Task: estimate the ML-r2SCAN+rVV10 with HSE06 band edges result for MgS(100) with a K2PdCl4(001) overlayer.
Answer: valence offset (film less substrate) -0.11 eV

Q: What does ML-r2SCAN+rVV10 with HSE06 band edges give for Fm-3m NaCl(100) on I4/mmm La2O2Te(102)?
A: The valence offset (film less substrate) is -3.86 eV.

Task: estimate the ML-r2SCAN+rVV10 with HSE06 band edges result for Cu3VSe4(110) with an AgGaS2(110) overlayer.
Answer: valence offset (film less substrate) -0.87 eV

Q: What does ML-r2SCAN+rVV10 with HSE06 band edges give for RbF(100) with a CaF2(111) overlayer, lattice match 2?
A: The valence offset (film less substrate) is -1.02 eV.

Q: What does ML-r2SCAN+rVV10 with HSE06 band edges give for LaOF(101) with a GeS(001) overlayer?
A: The valence offset (film less substrate) is 2.36 eV.

Q: What does ML-r2SCAN+rVV10 with HSE06 band edges give for P-3m1 Nd2O3(01-11) on R-3c AlF3(01-12) (remark: 4f levels left out)?
A: The valence offset (film less substrate) is 5.20 eV.

Q: What does ML-r2SCAN+rVV10 with HSE06 band edges give for Fddd Ag2SeO4(001) on P-4m2 InGaAs2(100) [zincblende (110)], fit 2?
A: The valence offset (film less substrate) is -1.63 eV.

Task: estimate the ML-r2SCAN+rVV10 with HSE06 band edges result for NdOBr(001) with a HfS2(0001) overlayer (remark: 4f levels left out).
Answer: valence offset (film less substrate) 0.85 eV